These calculated values have been blurred a little, so none is exact

{"formula": "monoclinic HfO2", "case": "In atom occupying a Hf site next to a N_O substitution", "xc": "approximate HSE06", "ε(+1/-2) above the valence band maximum [eV]": 2.13}